The room-temperature ML-estimated Debye temperature in Ba3Cd2Ni6Se12Zn is 228 kelvins.
Input parameters for AlSI7: ML-estimated band gap = 1.81 eV
For the model, TiSiS4 gets an ML-estimated band gap of 1.20 electronvolts.
In12C6I17 has a room-temperature ML-estimated volume per atom of 34.8 Å³.
For AgCl2Rb: ML-estimated bandgap ≈ 3.83 eV
Summary
S4VYb
ML-estimated linear expansion coefficient: 10.7 ×10⁻⁶ K⁻¹
The ML-estimated bulk modulus of Sm1.9As0.1Ir2S7 (Fd-3m, cubic) is close to 111 GPa.
For comparison, CdPt has an ML-estimated elastic modulus of 130 GPa.
The ML-estimated band gap associated with Ni0.9Fe0.1O is 3.6 eV.
The ML-estimated formation enthalpy of Gd2Pb9Yb15 is on the order of -0.72 eV/atom.
Slide 4: Ni4Sb at a glance
ML-estimated Young's modulus: 183 gigapascals
The ML-estimated heat of formation of Co3Si2 is -0.47 eV atom⁻¹.